- Hf2Zr6Mn12NbV3 [I4/mmm]: ML-r2SCAN meta-GGA energy of formation -0.07 eV/atom
- Be2(BO3)F [R-3c]: ML-r2SCAN meta-GGA hole mass 2.43 m_e
- Sr2ZnCoO5 [Cmc21], Co vacancy: ML-r2SCAN with HSE06 band edges (remark: further charges may be stable) transition level above valence band (0/-1) 1.35 eV
- largely disordered SrLa on an a-HfO2 substrate: ML-r2SCAN meta-GGA (remark: a learned potential made the glass) unrelaxed work of separation 3.22 J/m²